manganese hafnium oxide (Mn3Hf3O8) (R-3m); ML-r2SCAN; density of states at the Fermi energy: 0.107 per eV per atom
Zr3Ti2Al4Fe9 intermetallic (P-6); ML-r2SCAN; imaginary dielectric function ε2 (interband only) at 0.75 eV: 46.3
CsPbCl3(110) [Pm-3m] on CuAlSe2(110) [I-42d]; ML-r²SCAN+rVV10 with HSE06 band edges; conduction-band offset (CsPbCl3 minus CuAlSe2): -1.24 eV
lanthanum scandium uranium oxide (LaScUO6) (P-31c); ML-r2SCAN; r2SCAN band gap without spin-orbit coupling: 2.40 eV
TaGe2(10-10) [P6_222] contact on ZrSe2(0001) [P-3m1]; ML-r²SCAN+rVV10 with HSE06 band edges (remark: this method failed a lab check); Schottky barrier Φp: 0.64 eV
Pr23Ir7Tl4 intermetallic (P6_3mc); ML-r2SCAN; minimum plasma energy ħω_p: 1.10 eV
La2LiZn4Ga3 intermetallic (P-4m2); ML-r2SCAN; plasma frequency along the direction where it is highest: 4.65 eV
scandium telluride (Sc2Te3) (Cc); ML-r²SCAN+rVV10 and r²SCAN; frequency of the most intense IR-active phonon: 182 cm-1
Ni3C(11-23) [R-3c] on a VN(100) [Fm-3m] substrate; ML-r²SCAN+rVV10; contact potential difference: 1.21 eV
copper zinc indium boride (CuZnInB) (Amm2); ML-r2SCAN; stiffness coefficient c44: 30.0 GPa
SrLaCuTeSe2 (P3_1); ML-r²SCAN with spin–orbit coupling; spin splitting of the valence band: 0.30 meV
cesium europium oxide (Cs4Eu2O5) (C2/c); ML-r²SCAN+U shifted to the HSE06 gap; birefringence at a wavelength of 589 nm: 0.096
Rh2Zn5 intermetallic (R-3m); ML-r2SCAN; stiffness coefficient c33: 254 GPa
Ca3Y12Sb10Au5 (P4/mmm); ML-r2SCAN; plasma frequency along the direction where it is highest: 2.60 eV
Ca4Mg8Te3Se9 (Pna2_1); ML-r²SCAN+rVV10; lattice vibrational free energy at 200 K: 4.7 meV per atom
RuPt4Al5 intermetallic (P4/mmm); ML-r2SCAN; interband ε2 averaged over 800–2500 nm: 29.2
V4NiSiB2 (P-6m2); ML-r2SCAN; product of resistivity and electron mean free path along the least favourable axis: 23.5 ×10⁻¹⁶ Ω m²
Sr2CoCu14Ni6Pt (C2/m); ML-r²SCAN+rVV10; plasma frequency along the direction where it is highest: 3.68 eV
sodium aluminum fluoride (NaAl2F8) (C2/m); ML-r2SCAN; hole effective mass along the c axis: 4.8 m0
ordered Ba0.75Ca0.25Ir2 (R3m); ML-r2SCAN; imaginary dielectric function ε2 (interband only) at 1 eV: 44.5
Sr2LaSbO6 (R-3); ML-r2SCAN; mean vibrational frequency: 290 cm-1
Sc2NO (R-3m); ML-r2SCAN; stiffness coefficient c33: 389 GPa
Ag2MgMnSe2S2 (C2); ML-r²SCAN shifted to the HSE06 gap; birefringence at a wavelength of 589 nm: 0.45
Ba3ScInS6 (R-3c); ML-r²SCAN+rVV10; in-plane (ab) electron effective mass: 1.75 m0
Ti4SnSb2Ir4N (Pmmn); ML-r2SCAN; density of states at the Fermi energy: 0.491 per eV per atom
SrSe(100) [Fm-3m] on a CuGaS2(110) [I-42d] substrate; ML-r²SCAN+rVV10; potential step due to the interface dipole: -1.57 eV
barium actinium iron oxide (Ba2AcFeO5) (P2_1/c); ML-r²SCAN+U; highest spin moment in any atom-centred sphere: 3.71 Bohr magnetons
ordered Sr0.5Ca0.5Y (P4mm); ML-r2SCAN; minimum plasma energy ħω_p: 0.96 eV
In2CrTeO8 (P-1); ML-r2SCAN; lattice vibrational free energy at 200 K: 62.2 meV per atom
GaSb4Te12Ir3S4 (P2_12_12_1); ML-r2SCAN; E_ZPE: 26.2 meV per atom
CaSi2PdPt5 (P2/m); ML-r2SCAN; luminous transmittance of a 10 nm thick film: 23.8 %
AgV intermetallic (P-6m2); ML-r2SCAN; bare conduction-electron plasma energy Ep: 4.20 eV